Estimated by a model fitted to DFT

Within surrogate HSE06, the In_Zr-Sc_Zr pair in monoclinic ZrO2 (space group P21/c) (remark: shallow levels aren't counted) is found to have a 0/-2 level relative to the VBM of 1.17 eV.
F on O's site next to La on Mg's site in MgO (space group Fm-3m) was studied in ML-HSE06 (remark: shallow levels aren't counted), where its +2/0 level relative to the VBM equals 5.98 eV.
In on Al's site next to Mg on Al's site in wurtzite AlN (space group P63mc) was studied in ML-estimated HSE06 (remark: shallow levels aren't counted), where its 0/-1 ionization level above the VBM equals 0.73 eV.
The Cl_C-Mg_Si complex in zinc-blende SiC was studied in ML-estimated HSE06 (remark: shallow levels aren't counted), where its (+2/+1) level measured from the valence band maximum equals 0.02 eV.
Mo on Hf's site next to Ti on Hf's site in ferroelectric orthorhombic HfO2 was studied in ML-predicted HSE06 (remark: shallow levels aren't counted), where its transition level above valence band (+2/+1) equals 2.82 eV.
The Nb_Ga-Ti_Ga complex in β-Ga2O3 was studied in estimated HSE06 (remark: shallow levels aren't counted), where its +2/+1 ionization level above the VBM equals 3.09 eV.
Re at a site normally held by Sn as a nearest neighbour of a vacancy left by a missing O atom in alpha-SnO was studied in ML-predicted HSE06 (remark: shallow levels aren't counted), where its +3/+2 charge-state transition energy above the VBM equals 0.18 eV.
Within ML-estimated HSE06, the Sc_Ge-Cl_i pair in alpha-quartz GeO2 (space group P3121) (remark: shallow levels aren't counted) is found to have a ε(-1/-2) − E_V of 4.36 eV.
The Cu_Ga-Sc_Ga pair in wurtzite GaN (space group P63mc) was studied in surrogate HSE06 (remark: shallow levels aren't counted), where its location of ε(-1/-2) above the valence band edge equals 1.73 eV.
La on Al's site next to interstitial H in rhombohedral LaAlO3 (space group R-3c) was studied in ML-estimated HSE06 (remark: shallow levels aren't counted), where its transition level above valence band (+3/+2) equals 0.27 eV.
The Fe_B-K_B pair in bulk hexagonal BN was studied in ML-predicted HSE06 (remark: shallow levels aren't counted), where its 0/-1 thermodynamic level (from VBM) equals 2.23 eV.
The nearest-neighbour configuration of a single Li interstitial and Nb occupying one Ga site in zinc-blende GaAs was studied in ML-estimated HSE06 (remark: shallow levels aren't counted), where its energy of the +2/+1 transition above the valence band top equals 0.32 eV.
Germanium on the zinc site paired with a La_Zn substitution in wurtzite ZnO (space group P63mc) was studied in ML-predicted HSE06 (remark: shallow levels aren't counted), where its transition level above valence band (+2/+1) equals 1.94 eV.
Ga on La's site next to interstitial Na in hexagonal La2O3 was studied in ML-HSE06 (remark: shallow levels aren't counted), where its +1/-1 level relative to the VBM equals 4.22 eV.
Pt in place of one C atom beside B at a C site in diamond was studied in ML-predicted HSE06 (remark: shallow levels aren't counted), where its transition level above valence band (-2/-3) equals 5.24 eV.
Within ML-estimated HSE06, a nearest-neighbor pair of an oxygen atom at an interstitial site and interstitial fluorine in bixbyite In2O3 (space group Ia-3) (remark: shallow levels aren't counted) is found to have a position of the +1/0 level above the VBM of 1.03 eV.
Within ML-estimated HSE06, Na at an interstitial site adjacent to Ag occupying one Si site in diamond cubic Si (space group Fd-3m) (remark: shallow levels aren't counted) is found to have a location of ε(-1/-2) above the valence band edge of 1.14 eV.
Within ML-predicted HSE06, the nearest-neighbour pair of Zr substituting for Zn and the In monovacancy in crystalline InGaZnO4, with Ga and Zn ordered in rows (remark: shallow levels aren't counted) is found to have a +2/0 level relative to the VBM of 0.68 eV.
The nearest-neighbour configuration of C at a site normally held by Se and N on the Se sublattice in 2H-WSe2 was studied in surrogate HSE06 (remark: shallow levels aren't counted), where its thermodynamic charge transition level (0/-1) from the valence band equals 0.46 eV.
Within ML-HSE06, vanadium at an interstitial site next to Sb at the Si position in alpha-quartz SiO₂ (space group P3₂21) (remark: shallow levels aren't counted) is found to have an E(+/2+) - E_VBM of 2.25 eV.